# ML estimates for possibly hypothetical materials (not simulated directly)

With ML-r²SCAN+rVV10, we obtain for NiAl (110) deposited on wolframite-structured InTaO₄ (1̄11) (remark: this method failed a lab check) an ideal work of separation (W_sep) of 1.37 J m-2.